Estimates, from a fitted model

ML-estimated bulk modulus [GPa]:
tetragonal Sc0.6La0.4VO4 (I41/amd, tetragonal): 126
CuN (Immm): 85
Ba2CuTe3: 34.5
cubic NaCdNi2F7 (Fd-3m, cubic): 83
BiS: 40.1
Ba0.9La0.1FeO2.833: 126
Nb1.5Ta0.5O5: 127
MnTl6Te4 (P63mc): 24.3
CuRuO3: 202
Ag3Bi2Co3Te9: 41.6
TbCd2Si2C: 86
MgLiF3: 85
TiFeMo: 201
TmMg2Bi2: 44.0
YSbS4: 46.6
Sr3CrO6: 66
MnRe3: 326
HRu: 261
NbSi: 196
AlNi2O6Sb: 204
As3YbPd5: 128
MgSb2: 34.5
FeN4: 53
orthorhombic Ge0.04Si0.96 (Cmcm, orthorhombic): 90
Ce0.9Y0.1Cd0.7Sb2: 64
Pb3SeO6: 45.0
MgTa2Re2Pb3O13: 117
monoclinic KLaSi2Te6 (C2/c, monoclinic): 20.8
LaI2.96Cl0.04: 24.0
CdB2Se4: 57
Li0.06MnSnO2.94: 160
Au2In: 103